Neural-network predictions for materials that may not exist:

- Ag$_2$SeS$_3$ [Cc], (010) surface plane: ML-DFT (r2SCAN) surface energy 0.26 J/m2
- Zr2Cu [P63/mmc], (10-13) surface: ML-DFT (r2SCAN) surface energy 1.76 J/m2